Estimates for ideal, clean interfaces

[ML-r²SCAN+rVV10] Fd-3m ZrW2(100) on P4/nmm Ta2Se(001): interfacial work of separation = 1.91 J/m2
[ML-r²SCAN+rVV10] I4/m Hf5Te4 (100) on top of R-3c Ni3C (10-14): interfacial work of separation = 2.69 J/m2
[ML-r²SCAN+rVV10] C2/m CuNbO3 (110) on top of Fm-3m KCl (110): interfacial work of separation = 0.63 J/m2
[ML-r²SCAN+rVV10] Im-3m Mo (110) on top of I41/amd ZrSiO4 (110) (remark: this method failed a lab check: work of separation): interfacial work of separation = 1.65 J/m2
[ML-r²SCAN+rVV10] Pm-3m LaSn3(100) on Fm-3m CeO2(111) (remark: this method failed a lab check: work of separation): interfacial work of separation = 1.6 J/m2
[ML-r²SCAN+rVV10] Cmc21 WP2 (010) on top of Pmn21 Cu3PSe4 (010) (remark: this method failed a lab check: work of separation): interfacial work of separation = 0.58 J/m2
[ML-r²SCAN+rVV10] Pm-3m NdZn(100) on F-43m InP(100) (remark: this method failed a lab check: work of separation): interfacial work of separation = 2.7 J/m2
[ML-r²SCAN+rVV10] In (101)/GeO2 (0001) (quartz structure) interface (remark: this method failed a lab check: a work of adhesion's change between two substrates): interfacial work of separation = 0.37 J/m2
[ML-r²SCAN+rVV10] Fm-3m Pt(111) on R-3 BaSnF6(01-12) (remark: this method failed a lab check: work of separation): interfacial work of separation = 0.5 J/m2
[ML-r²SCAN+rVV10] Pm-3m TaIr3 (100) on top of I41/a SrMoO4 (101) (remark: this method failed a lab check: work of separation): interfacial work of separation = 0.97 J/m2
[ML-r²SCAN+rVV10] Fd-3m LaMg2 (100) on top of P-3m1 HfS2 (0001) (remark: this method failed a lab check: work of separation): interfacial work of separation = 1.26 J/m2
[ML-r²SCAN+rVV10] P63/mmc Sc2O2S (0001) on top of P63/mmc YSF (0001): interfacial work of separation = 0.82 J/m2